README: all listed values are machine-learned estimates of what the stated method would give and should not be cited as calculations or measurements. Some random noise has been added.

The ML-HSE06 number for the neutral-pair binding energy of the nearest-neighbour configuration of the Zr vacancy and the Mn_Hf substitutional defect in Hf0.5Zr0.5O2 in hafnia's polar orthorhombic form, with Hf and Zr in alternate (001) planes is 1.5 eV.
Estimated segregation energy per atom (most stable interface position minus a position inside the semiconductor) for the Hf (hcp)/Si(110) heterointerface hosting a single Mn interstitial (remark: an idealized interface) (ML-r2SCAN): -3.48 eV.
Method: ML-r2SCAN+rVV10; property: work of separation (relaxed, with the impurity staying on whichever surface gives the lower energy); structure: Cu(111) deposited over 0.60 ML of F on Ga2O3(100) (β-gallia structure) (remark: this method failed a lab check: a work of adhesion's change between two substrates); value: 0.6 J/m².
For substitutional Ga sitting between the Ni3Sn4 film and the Si(111) surface (remark: an idealized interface), we find the ML-r2SCAN dopant segregation energy (positive if the dopant prefers the semiconductor interior to every interface site) to be -0.7 eV.
Evaluating the pair binding energy (neutral charge states, negative if unbound) for interstitial Cr in the first coordination shell of the B_i defect in θ-Al2O3 with ML-HSE06 gives about 2.2 eV.
In ML-HSE06, the binding energy associated with Ba occupying one Ti site in the first coordination shell of an extra vanadium atom between lattice sites in tetragonal SrTiO3 (remark: all defects neutral) is about 5.2 eV.
With ML-r2SCAN, the interfacial segregation energy for the Ti5Si3 (Mn5Si3 type)/Ge(001) heterointerface hosting interstitial Pt (remark: an idealized interface) is about -2.9 eV.
ML-HSE06 | a vacancy left by a missing Hf atom adjacent to Be substituting for Zr in HfZrO4 (remark: all defects neutral) | defect-defect binding energy | 0.6 eV
ML-r2SCAN puts the relaxed film-substrate work of separation for the Na(110)/Sn-ended Zr2SnC(0001) (211 MAX structure) stack with Al at an areal density of 12.2 nm^-2 between the layers (remark: not checked against measurements) at 0.9 J/m².
Evaluating the work of separation (relaxed separated slabs minus the joined interface, per unit area, with the impurity on its preferred side) for the Rh(111)/PtCoO2(01-12) (delafossite structure) junction incorporating N at 7.2 atoms per nm² (remark: this method has passed no lab check, and failed one on pairs that react) with ML-r2SCAN+rVV10 gives about 1.49 J/m².
With ML-HSE06, the binding energy of the added interstitial for a cluster of four Sn substituted next to a vacancy in Ge (Fd-3m) after capturing interstitial Pt (remark: all defects neutral) is 2.3 eV.
The ML-r2SCAN data give the bulk-to-interface segregation energy for an interstitial Hf atom at the interface between Zr2Ni and SiGe(001) (remark: an idealized interface) as -2.2 eV.
The ML-r2SCAN value of the relaxed work of adhesion for Cr(110) bonded to Co2Si-type Ni2Si(100) with 0.39 ML of S in between (remark: not checked against measurements) is about 0.9 J/m2.
Note that the ML-r2SCAN relaxed film-substrate work of separation for the Au(111)/LiTaO3(10-10) (lithium niobate structure) interface after the addition of 12.8 atoms/nm² of C (remark: not checked against measurements) is 0.18 J/m2.
With exchange and correlation described by ML-HSE06, the neutral binding energy (referenced to the two isolated neutral defects, positive if pairing is favoured) for Ni at a site normally held by Si directly beside interstitial N in Si2N2O (Cmc21) is about 2.4 eV.
If you need the relaxed work of separation for the TiN(001)-on-Zr-ended orthorhombic perovskite-type SrZrO3(010) interface carrying a sheet density of 1.1e15 B atoms per cm² (remark: this method failed a lab check: a work of adhesion's change between two substrates), ML-r2SCAN+rVV10 gives about 2.1 J/m².
For the capture energy (drop in energy on adding one neutral interstitial to the neutral cluster) for the complex formed when an extra Nb atom between lattice sites joins the dopant-decorated vacancy Al2V in Si, the ML-HSE06 value is 2.4 eV.
System: the Ga(010)/CoSi(001) (FeSi structure) boundary decorated with Ti at 12.5 atoms per nm² (remark: this method has passed no lab check, and failed one on pairs that react); functional: ML-r2SCAN+rVV10; relaxed separation energy per unit area: 4.25 J/m².
